Q: What does ML-r²SCAN give for mawsonite Cu$_{6}$Fe$_{2}$SnS$_{8}$ (calculated at 300 K)?
A: The isotopically pure lattice thermal conductivity is 5.4 W/(m K).

Task: estimate the ML-r²SCAN result for Ag$_{3}$NSeO$_{3}$ (R3c) (calculated at 300 K).
Answer: isotopically pure lattice thermal conductivity 0.85 W/(m K)